Learned estimates of DFT results for real and hypothetical materials

When MnGe3TeW7O24 (space group P-31c, trigonal) is calculated with ML-r2SCAN+U and HSE06, the electronic permittivity is 5.80.

We ran ML-r²SCAN on gallium titanium nitride (Ga2Ti5N3) (space group R-3m, rhombohedral) and found that its predicted band gap is 0.00 eV.

When a ScNi2/BP(001) Schottky contact is calculated with ML-r2SCAN with HSE06 band edges (remark: this method failed a lab check), the electron barrier is 0.94 eV.

We ran ML-r2SCAN, quasi-harmonic to first order on manganese aluminum oxide (MnAl2O4) (space group Pnma, orthorhombic) and found that its mean linear thermal expansion at 300 K by r2SCAN is 8.2 10⁻⁶/K.

We ran ML-HSE06+SOC on the interface of Al0.1875Ga0.8125As with Ge0.90625Sn0.09375 on a (110) Ge substrate (remark: this method failed a lab check) and found that its electron barrier from the first layer into the second is -0.25 eV.

We ran ML-r²SCAN on FeC7H6 (space group P-43m) and found that its bulk modulus is 51.5 GPa.

When Si0.75Y0.25OxNy glass (N/(N+O) = 0.37) is calculated with an ML model of a learned potential, the density is 3.36 g/cm³.

When a dilute P solute in Al (space group P63/mmc) is calculated with ML-r²SCAN, the heat of solution from its element is 0.66 eV.

When the (100) facet of MgSO4 (space group I41/amd, tetragonal) is calculated with ML-r²SCAN, the ionization potential is 8.20 eV.

When the (211) surface of La2Pd2O7 (space group Fd-3m) (from the bulk band edges) is calculated with ML-HSE, the ionization potential is 6.06 eV.

When amorphous Ga26Sb10S40Te24 is calculated with ML-r2SCAN+rVV10 (remark: a learned potential made the glass), the Young's modulus is 28.7 GPa.

When the (11-21) facet of molybdenum rhodium phosphide (MoRhP) (space group P-62m, hexagonal) is calculated with ML-r²SCAN, the adsorption energy of O by r2SCAN is -1.35 eV.